Estimates, from a fitted model

For each compound: ML-estimated formation enthalpy [eV/atom]; ML-estimated highest optical phonon frequency [THz]; ML-estimated temperature of fusion [kelvin]; ML-estimated thermal conductivity κ [W/(cm K)]
Cu₄Sn₃ = -0.04 6.5 830 0.473
ScSeI = -1.7 8.4 1500 0.0275
Co₀.₄₅Ni₂.₅₅Sn₂O₂ = -0.8 15 1200 0.179
Ag₆WSe₅ = -0.21 7.4 1100 0.00346
MoSb = -0.07 7.7 1800 0.339
ZnTeGd3 = -0.8 5.0 1500 0.0278
Zr5In3 = -0.42 7.1 1800 0.0433
GeSe₀.₂₅S₁.₇₅ = -0.43 13 960 0.0269
CaCoIn = -0.24 6.9 1100 0.103
Cu₁.₈₅Co₁.₁₅O₄ = -1.0 19 1300 0.056
P₂S₃O₁₂ (P2₁/c) = -1.7 42 460 0.0389
Pr₄SiO₄S₄ = -3.0 21 1900 0.0166
Na3Mg2 = 0.02 6.9 500 0.435
Ir₂₃C₆ = 0.00 14 2300 0.460
LiLaF₄ = -4.1 13 1200 0.0414
IBr3 = -0.16 7.3 340 0.0076